# ML estimates for possibly hypothetical materials (not simulated directly)

| Crystal | Space group | Case | Method | Remark | Result |
|---|---|---|---|---|---|
| ScBO3 (scandium borate) | No. 62 | boron–scandium anti-site defect pair, charge: 0 | ML-r2SCAN meta-GGA | - | energy cost of swapping two nearby atoms 4.2 eV |
| PdAu2Sn6 | C2/m | - | ML-r2SCAN meta-GGA | - | plasma frequency ω_p 5.0 eV |
| Ti3Au–CdTe (110) interface | - | - | ML-r2SCAN with HSE06 band edges | this method failed a lab check | barrier height Φ_Bn -0.1 eV |
| Zn40.4Ga6.2In1.4O51.9 glass | - | - | ML-r2SCAN+rVV10 | a learned potential made the glass | mass density ρ_m 5.5 g cm⁻³ |